Predictions of a model fitted to DFT for possibly hypothetical materials (not first-principles results)

Calculations on neutral V_Mg in MgSiTeO6 (No. 149) (Mg-rich regime) with ML-r2SCAN meta-GGA yield an energy of formation of 11.2 eV.
With ML-r2SCAN meta-GGA, we obtain for neutral V_Ta in YSiTaO6 (No. 102) (Ta-rich regime) an energy of formation of 16.3 eV.
With ML-r2SCAN meta-GGA, we obtain for neutral V_N in ScTiN (scandium titanium nitride) (No. 65) (N-rich regime) an energy of formation of 4.8 eV.
Calculations on neutral V_Se in ordered Ge0.4Si0.6Se (No. 71) (Se-rich regime) with ML-r²SCAN+rVV10 yield an energy of formation of 1.9 eV.